Machine-learning estimates for materials that may not exist.

[ML-HSE06 + spin-orbit coupling] GaP0.625Sb0.375/In0.4375Al0.5625As on InP(001) (remark: this method failed a lab check): hole barrier from the first layer into the second = 0.61 eV
[ML-HSE] RbZn2HP2O8 (P-1), oxygen-site cobalt (Co(O)) (remark: further charges may be stable): transition level above valence band (+1/0) = 2.74 eV
[ML-r²SCAN] amorphous Hf74Mg19Lu7 oxide (remark: a learned potential made the glass): static dielectric constant = 17.8
[ML-r²SCAN] Al2O3-doped Ga2O3 glass (19 mol% Al2O3) (remark: a learned potential made the glass): estimated gap with tail states = 3.26 eV
[ML-r²SCAN] Na2HVO4 (P63): electronic permittivity = 2.69
[ML-r²SCAN with HSE06's shift] MgO-ZrO2-Al2O3-TiO2 glass (molar ratio 54.5:24.6:7:13.9) (remark: a learned potential made the glass; this method failed a lab check): estimated Tauc gap = 4.62 eV
[ML-HSE] Th2V2O7 (Amm2): electronic permittivity = 4.91
[ML-r²SCAN+rVV10] F-43m InAs(110) on Fm-3m Rb2TeCl6(100) (remark: this method failed a lab check): work of separation = 0.20 J/m²
[ML-r²SCAN+rVV10] Sn2La2O5 (Cmme): estimated band gap = 1.53 eV
[ML-r²SCAN with HSE06's shift] amorphous In41As24Te35 (remark: a learned potential made the glass; this method failed a lab check): estimated Tauc gap = 0.50 eV
[ML-r²SCAN] Ta9N8 (P-6m2), (0001) surface: work function = 5.76 eV
[ML-r²SCAN] Al3YO6 (P-1), (Al_Y + Y_Al) defect complex, charge: 0: energy to exchange two nearby atoms = 2.25 eV
[ML-r²SCAN+rVV10] Ir(111) [Fm-3m]/CaMnF6(01-12) [R-3] (remark: this method failed a lab check): work of separation = 0.80 J/m²
[ML-HSE] RuPdNi4 (C2/m): estimated band gap = 0.00 eV
[ML-r²SCAN+rVV10] SnInRb2 (Cmcm) (remark: without LO-TO splitting): top optical phonon = 168 cm⁻¹
[ML-r²SCAN+rVV10] amorphous Hf61Zr26Ti8Te5 oxide (remark: a learned potential made the glass): formation energy = -3.55 eV/atom
[ML-HSE] RhBiBaO4 (I4mm): electronic permittivity = 6.74
[ML-r²SCAN+rVV10 with HSE06 band edges] VIr3(100) [Pm-3m]/CaCl2(010) [Pnnm] contact (remark: this method failed a lab check): electron barrier = 3.16 eV
[ML-DFT-LDA] Pt2Pd3Hf(130) surface (Cmmm): surface energy = 2.27 J/m²
[ML-r²SCAN+rVV10] Ba4OTe3 (Pmm2): hole mass = 0.85 m_e
[ML-r²SCAN] Zr3N2Se2 (R-3m), (10-14) surface: surface energy = 0.73 J/m²
[ML-r²SCAN] YMgScS4 (P21/c): shear modulus = 39.7 GPa
[ML-r²SCAN] V2AlTi3CN (P3m1): mean linear thermal expansion at 300 K = 6.6 ppm/K
[ML-r²SCAN with HSE06 band edges] AuAsO4 (C2/c), Al on As's site (remark: further charges may be stable): transition level above valence band (0/-1) = 1.52 eV